Formula & Space group & Theory & Conduction-band effective mass [m0] \\
\hline
Cd2SnF8 & C2/m & ML-r2SCAN+U & 0.47 \\
orthorhombic Ba1 Cd3 Hg4 Se2 Te6 & No. 31 & ML-r2SCAN+rVV10 & 0.085 \\
monoclinic H7 Ir1 Na2 & No. 15 & ML-r2SCAN+rVV10 & 0.81 \\
tetragonal As2 Ca1 O8 Th1 & No. 82 & ML-r2SCAN & 0.68 \\
monoclinic In3 S6 Y1 & No. 11 & ML-r2SCAN & 0.33 \\
orthorhombic Bi1 Li1 Mg1 O4 & No. 74 & ML-r2SCAN & 0.46 \\
rhombohedral Hf1 Ni3 O24 P6 Sn2 & No. 146 & ML-r2SCAN+U & 0.84 \\
ZnCoO2 & Cm & ML-r2SCAN+U & 0.30 \\
PtGa2Cl8 & C2/c & ML-r2SCAN+rVV10 & 11.8 \\
triclinic Cu2 F8 K1 Y1 & No. 2 & ML-r2SCAN & 17.2 \\
monoclinic Be1 S3 Zn2 & No. 9 & ML-r2SCAN+rVV10 & 0.33 \\
trigonal Cd1 O6 Pd1 Te1 & No. 163 & ML-r2SCAN & 1.77 \\
monoclinic As3 Ba6 Br2 I1 & No. 12 & ML-r2SCAN+rVV10 & 0.46 \\
monoclinic Ga7 Se10 & No. 5 & ML-r2SCAN+rVV10 & 0.33 \\
YAgCl2F2 & C2/c & ML-r2SCAN & 0.54 \\
trigonal Al2 Br8 Ga1 In1 & No. 164 & ML-r2SCAN+rVV10 & 0.76 \\
cubic Cl5 H3 Mg3 Zn1 & No. 195 & ML-r2SCAN+rVV10 & 0.91 \\
monoclinic C11H12O4 & No. 9 & ML-r2SCAN+rVV10 & 7.4 \\
monoclinic O8 Sr2 V3 & No. 12 & ML-r2SCAN+U & 3.8 \\
tetragonal Cs2 Ga1 N4 Re1 & No. 82 & ML-r2SCAN+rVV10 & 0.88 \\
monoclinic O6 Rb1 Si2 Y1 & No. 15 & ML-r2SCAN & 0.50 \\
orthorhombic ZrNI (zirconium nitride iodide) & No. 59 & ML-r2SCAN+rVV10 & 0.50 \\
orthorhombic Ag1 Al3 Be2 Rh2 S10 & No. 62 & ML-r2SCAN & 1.13 \\
triclinic Lu6 Mn4 Ni3 O25 P2 & No. 1 & ML-r2SCAN+U & 4.2 \\